Learned estimates of DFT results for possibly hypothetical materials (not simulated directly).

With ML-DFT-r2SCAN, we obtain for HO5SSm (P21/c) a hole eff. mass of 6.2 mₑ.